Within ML-r2SCAN, the (001) surface of YTiSn (P4/nmm) is found to have a WF of 2.98 eV.
Within ML-r²SCAN+rVV10 with HSE06 band edges, AuZn(100) (Pm-3m) on a NaHoS2(10-14) (R-3m) substrate, fit 2 (remark: this method failed a lab check; 4f levels left out) is found to have an Ec − EF at the interface of 0.71 eV.